Estimates from a network trained on simulations (not first-principles results)

(010) La₃CoO₆ surface (Cmc2₁, #36), from the bulk band edges | ML-HSE | electron affinity: 2.7 eV
(101) CaCu₂O₃ surface (Cmmm, #65), from the bulk band edges | ML-r²SCAN | electron affinity: 3.6 eV
Bi12HfO20 (P1), (100) surface, from the bulk band edges | ML-HSE | electron affinity: 2.3 eV
(101) Ag₂SnTe₂S surface (Cmc2₁, #36), from the bulk band edges | ML-HSE | electron affinity: 4.8 eV